# Surrogate-model predictions for materials that may not exist

[ML-r²SCAN+rVV10] orthorhombic C2H2Cl2Cu2Se3 (space group Pnna, No. 52): separation of the two highest valence bands in the VBM spin channel = 0.002 eV
[ML-r²SCAN+U] Ca3Co2O5(O2)2 (space group P1): separation of the two highest valence bands in the VBM spin channel = 0.064 eV